Compound & Space group & System & Theory & Remark & Result \\
\hline
ZnSc2GeO6 & R3 & - & ML-r²SCAN & without LO-TO splitting & maximum zone-center phonon frequency (no LO-TO splitting) 679 cm^-1 \\
hexagonal PtCu$_2$Mg$_7$Hf$_3$Y & P6$_3$/m & - & ML-r²SCAN & - & K$_0$ 73 GPa \\
monolayer PdS2 on CoSi2(110) & - & - & ML-r2SCAN+rVV10 & - & rigid work of separation 1.70 J/m² \\
ScBe2InH10 & P4mm & - & ML-r²SCAN & - & formation enthalpy -0.09 eV per atom \\
P63/mmc WS2(0001) on Fd-3m C(111) & - & - & ML-r2SCAN+rVV10 with HSE06 band edges & - & ΔE$_v$ (WS$_2$ relative to C) 1.21 eV \\
Ti3Zn5 & P4/mmm & - & ML-r²SCAN & - & ω$_p$ 3.70 eV \\
amorphous Si66B27Ba7 oxynitride with 36% N & - & - & ML-r2SCAN+rVV10 & a learned potential made the glass & mass density 2.68 g/cc \\
CdSe(11-20) (P6$_3$mc) covered by Cr$_2$AlC(0001) (P6$_3$/mmc) & - & - & ML-r2SCAN+rVV10 & this method failed a lab check & work of interfacial separation 2.30 J/m² \\
monoclinic Nb$_3$Te$_8$Pb$_2$ & C2/m & (310)-oriented surface & ML-r2SCAN+D4 & - & specific surface energy 0.22 J/m² \\
amorphous Si$_{0.96}$Y$_{0.04}$O$_{1.98}$ & - & - & ML-r2SCAN with HSE06's shift & a learned potential made the glass; this method failed a lab check & predicted E$_g$ (Tauc) 7.25 eV \\
Y$_2$SiO$_5$(20-1) (C2/c) covered by TiTe$_2$(0001) (P-3m1) & - & - & ML-r2SCAN+rVV10 & this method failed a lab check & work of interfacial separation 0.35 J/m² \\
monoclinic SnHgK$_2$S$_4$ & C2 & - & ML-r2SCAN+rVV10 & - & predicted VBM–CBM gap 2.28 eV \\
amorphous Se$_{83}$Zr$_{17}$ & - & - & ML-r2SCAN+rVV10 & a learned potential made the glass & mass density 4.53 g/cc \\
triclinic TbRbP$_4$O$_{12}$ & P-1 & - & ML-r²SCAN & - & modulus of elasticity in shear 29.3 GPa \\
Cu$_3$Sn(100) (Pmmn) covered by ZnF$_2$(100) (P4$_2$/mnm) & - & - & ML-r2SCAN+rVV10 & this method failed a lab check & work of interfacial separation 0.79 J/m² \\
amorphous ZnO-SnO$_2$-WO$_3$ (25 mol% SnO$_2$ and 16 mol% WO$_3$, balance ZnO) & - & - & ML-r²SCAN & a learned potential made the glass & DC dielectric constant 14.8 \\